Values estimated by a neural network (not first-principles results):

When strontium disilicide [P3̄m1, no. 164] is calculated with ML-r²SCAN, the width of hyperbolic range is 0.000 eV.